# Properties predicted by machine learning for possibly hypothetical materials

formula, symmetry, theory, result
InMgPdSc, F-43m, ML-r2SCAN meta-GGA, energy of the lowest plasmon mode 12 eV
C14H14N2In2O5, Pc, ML-r2SCAN+rVV10 shifted to the HSE06 gap, direct absorption edge (α = 1 μm⁻¹) 4.6 eV
Cu2Pd5Te, I4/mmm, ML-r2SCAN meta-GGA, imaginary part of the interband dielectric function at 1.25 eV 37
Ba2K4Mg, R-3m, ML-r2SCAN and r2SCAN+rVV10, αe 42 Å³ per formula unit